Surrogate-model predictions for known or invented materials (not first-principles results)

Zr5Rh4 (space group I4/m), (101) surface by ML-RPBE → ΔE_O (RPBE) -2.72 eV